ML estimates for materials that may not exist (not simulated directly)

Q: What does ML-r²SCAN give for a neutral O vacancy in SrZr(BO3)2 (space group R-3) (O-rich)?
A: The formation energy is 6.7 eV.

Task: estimate the ML-r²SCAN+rVV10 result for Si<sub>0.93</sub>B<sub>0.07</sub>O<sub>0.79</sub>N<sub>0.79</sub> glass (remark: a learned potential made the glass).
Answer: formation energy per atom -1.9 eV/atom

Task: estimate the ML-r²SCAN+rVV10 result for SrO(100) grown on BaAg<sub>2</sub>(011) (remark: this method failed a lab check).
Answer: work of interfacial separation 0.6 J m-2

Q: What does ML-r²SCAN+rVV10 with HSE06 band edges give for a vacant cesium site (VCs) in rubidium cesium telluride (RbCsTe) (space group Pnma, orthorhombic) (at the allowed chemical potentials that minimize its formation energy) (remark: further charges may be stable)?
A: The defect formation energy at mid-gap is 0.3 eV.